Machine-learning estimates, not calculations

ML-estimated r²SCAN+rVV10 predicts that FeCo(110)/Lu₂Si₂O₇(110) (remark: this method failed a lab check: work of separation) has an ideal work of separation of 1.13 J m⁻². ML-estimated r²SCAN+rVV10 predicts that cubic C(100)/Y₂Ti₂O₇(100) has an ideal work of separation of 1.67 J m⁻². ML-estimated r²SCAN+rVV10 predicts that Ru(101̄0)/TiSi₂(001) (Cmcm) has an ideal work of separation of 5.1 J m⁻². ML-estimated r²SCAN+rVV10 predicts that Sn(101)/MnGa(001) has an ideal work of separation of 2.5 J m⁻². ML-estimated r²SCAN+rVV10 gives Pca21 PtGeSe(100) on Fm-3m MgO(100) an ideal work of separation of 0.58 J m⁻². ML-estimated r²SCAN+rVV10 predicts that P-1 HfZrO4(001) [baddeleyite (001)] on I4/mmm Ca2ZnN2(001) has an ideal work of separation of 1.61 J m⁻². ML-estimated r²SCAN+rVV10 predicts that NbB(010)/AuZn(100) has an ideal work of separation of 4.49 J m⁻². ML-estimated r²SCAN+rVV10 predicts that V₃Sb(100)/rhombohedral Al₂O₃(011̄2) (remark: this method failed a lab check: work of separation) has an ideal work of separation of 2.12 J m⁻².